Output of a DFT surrogate for real and hypothetical materials.

crystal; symmetry; theory; plasma energy [eV]
LiMg₄Cd₂Ga; No. 140; ML-r2SCAN meta-GGA; 5.38
Li8Zn2Ge3; R-3c; ML-r2SCAN meta-GGA; 2.12
LaBiGe₂; No. 123; ML-r2SCAN meta-GGA; 6.92
Pt5TlSi; P4/mmm; ML-r2SCAN meta-GGA; 4.60
PrPdIn5; P4/mmm; ML-r2SCAN meta-GGA; 5.32
Y4ZnI5; C2/m; ML-r2SCAN+rVV10; 1.77
filled Re3B-type V₃PN; -; ML-r2SCAN meta-GGA; 3.40
Th3Ti3Al2B8; P4/m; ML-r2SCAN meta-GGA; 2.54
CaRh₁₀In₂; No. 69; ML-r2SCAN meta-GGA; 3.59
SrMg₄Si₂; No. 136; ML-r2SCAN meta-GGA; 2.96
Al₁₀CrFe₈Pd; No. 164; ML-r2SCAN+rVV10; 2.68
TmAl₆Ga₆Ag₃Ir₂; No. 186; ML-r2SCAN meta-GGA; 3.61
NiRuRhPt; I-4m2; ML-r2SCAN meta-GGA; 5.48
CrRh₅Pd₂; No. 139; ML-r2SCAN meta-GGA; 5.95
Sr₃La₃Ga₄Cu₆; No. 63; ML-r2SCAN meta-GGA; 2.22
Sm6MnCu; I4/mmm; ML-r2SCAN meta-GGA; 2.45
V₄Cr₂Si₃N₃; No. 15; ML-r2SCAN meta-GGA; 2.20
Sc8Hf4Mn; C2/m; ML-r2SCAN meta-GGA; 1.77
Y₂BeNi₃P₄; No. 115; ML-r2SCAN meta-GGA; 3.41
Mg₂Ag; No. 227; ML-r2SCAN meta-GGA; 4.87
BePt₅Cu₂; No. 139; ML-r2SCAN meta-GGA; 4.80
LaYPd2Ga2; P-3m1; ML-r2SCAN meta-GGA; 4.37
Ca6MnIn3; P21/m; ML-r2SCAN meta-GGA; 1.70
Sc₂Pt₄GaSi₃; No. 115; ML-r2SCAN meta-GGA; 4.40